Surrogate-model predictions

[estimated r²SCAN+rVV10] hexagonal Ru(0001) grown on cubic Nb₃Pt(111): ideal work of separation = 5.22 J m-2